HfSi11Ge2C18 (#186) was studied in ML-HSE06, where its predicted E_gap equals 1.9 eV.
DyAlSeO5 (P3221) was studied in ML-HSE06 (remark: 4f levels left out), where its predicted E_gap equals 5.5 eV.
AgBe2GaS4 (I-42m) was studied in ML-HSE06, where its predicted E_gap equals 3.5 eV.
Ca3ZrGe3TeO14 (#166) was studied in ML-DD-r2SCANH with spin-orbit coupling, where its predicted E_gap equals 6.0 eV.
MgSc2Ta3N6 (#12) was studied in ML-HSE06, where its predicted E_gap equals 0.0 eV.
Within ML-HSE06, Y3PbO6 (#11) is found to have a predicted E_gap of 1.3 eV.
Within ML-HSE06, Cu2PdF6 (#15) is found to have a predicted E_gap of 3.0 eV.
Within ML-GW (G₀W₀@HSE06), Zn3ScN3 (#160) is found to have a predicted E_gap of 2.1 eV.
Na2BiSbTe4 (#14) was studied in ML-HSE06, where its predicted E_gap equals 1.2 eV.
Within ML-HSE06, LiCu2TaSe4 (#111) is found to have a predicted E_gap of 2.6 eV.
Within ML-HSE06, NiOF (#166) is found to have a predicted E_gap of 1.5 eV.
Within ML-HSE06, PdSeS3 (Pnma) is found to have a predicted E_gap of 1.1 eV.